These calculated values have been blurred a little, so none is exact

* bixbyite Sc2O3, F substituting for O neighboring F substituting for O (F_O–F_O): approximate DFT-HSE06 binding energy (positive if they attract) (Fermi level at the conduction band's bottom) 0.11 eV
* diamond (C), H interstitial defect neighboring interstitial C (H_i–C_i): approximate DFT-HSE06 binding energy (positive if they attract) (between neutral defects) 3.89 eV
* alpha-quartz SiO2, P substituting for Si neighboring Ga substituting for Si (P_Si–Ga_Si): approximate DFT-HSE06 (remark: the host may rearrange around Ga_Si–P_Si(-2)) binding energy (positive if they attract) (Ga_Si(-1) + P_Si(-1) → Ga_Si–P_Si(-2)) -0.27 eV
* β-Ga2O3 in C2/m, no. 12, Fe substituting for Ga neighboring C substituting for O (Fe_Ga–C_O): approximate DFT-HSE06 (remark: the host may rearrange around C_O–Fe_Ga(+5); C_O–Fe_Ga(+5) may not be converged) binding energy (positive if they attract) (C_O(+4) + Fe_Ga(+1) → C_O–Fe_Ga(+5)) 1.18 eV
* diamond-cubic Ge in Fd-3m, Sb on Ge's site next to Sb on Ge's site: approximate DFT-HSE06 binding energy (positive if they attract) (between neutral defects) -0.11 eV
* zinc-blende SiC, C vacancy neighboring P substituting for Si (V_C–P_Si): approximate DFT-HSE06 binding energy (positive if they attract) (Fermi level at the conduction band's bottom) 0.85 eV
* GaN, interstitial N neighboring Ge substituting for Ga (N_i–Ge_Ga): approximate DFT-HSE06 binding energy (positive if they attract) (Ge_Ga(+1) + N_i(-1) → Ge_Ga–N_i(0)) 0.87 eV
* cubic BN, Si substituting for B neighboring Mg substituting for B (Si_B–Mg_B): approximate DFT-HSE06 binding energy (positive if they attract) (Mg_B(0) + Si_B(+1) → Mg_B–Si_B(+1)) 0.1 eV
* hexagonal La2O3, Si substituting for La neighboring Si substituting for La (Si_La–Si_La): approximate DFT-HSE06 binding energy (positive if they attract) (Si_La(+1) + Si_La(+1) → Si_La–Si_La(+2)) 0.03 eV
* GaSb, Te substituting for Sb neighboring a Ga-on-Sb antisite (Te_Sb–Ga_Sb): approximate DFT-HSE06 (remark: Ga_Sb(0) may not be converged) binding energy (positive if they attract) (between neutral defects) 0.89 eV
* Si, H interstitial defect neighboring a Pd substitutional (H_i–Pd_Si): approximate DFT-HSE06 binding energy (positive if they attract) (Pd_Si(0) + H_i(+1) → Pd_Si–H_i(+1)) 1.04 eV
* m-HfO2, Li interstitial defect neighboring S substituting for O (Li_i–S_O): approximate DFT-HSE06 (remark: a level of S_O–Li_i may be missing) binding energy (positive if they attract) (S_O(+2) + Li_i(+1) → S_O–Li_i(+3)) -0.26 eV
* 2H-MoS2 in P63/mmc, no. 194, N substituting for S neighboring F substituting for S (N_S–F_S): approximate DFT-HSE06 binding energy (positive if they attract) (between neutral defects) 1.18 eV
* m-ZrO2, Y substituting for Zr neighboring Ta substituting for Zr (Y_Zr–Ta_Zr): approximate DFT-HSE06 binding energy (positive if they attract) (Fermi level at the conduction band's bottom) 0.14 eV
* α-Al2O3 in R-3c, F on O's site next to interstitial H: approximate DFT-HSE06 binding energy (positive if they attract) (F_O(+1) + H_i(+1) → F_O–H_i(+2)) -0.39 eV
* cubic Y2O3 in Ia-3, Ca on Y's site next to interstitial H: approximate DFT-HSE06 binding energy (positive if they attract) (Ca_Y(-1) + H_i(-1) → Ca_Y–H_i(-2)) 0.02 eV